Machine-learning estimates, not calculations

According to ML-r2SCAN, Sn_int with charge +2 in ZrO2 (P42/nmc) (tetragonal) has an activation energy for migration of 1.75 eV.
At the ML-estimated r2SCAN level, the N_Si-V_Si pair with charge -1 in SiC (F-43m) (3C) shows a migration energy of 5.74 eV.
According to ML-estimated r2SCAN, Ge_int [+2] in θ-Al2O3 has a kinetic barrier to long-range diffusion of 0.84 eV.
According to surrogate r2SCAN, Pd_Ti–V_Ti pair in TiC (rock-salt) has a migration barrier of 4.77 eV.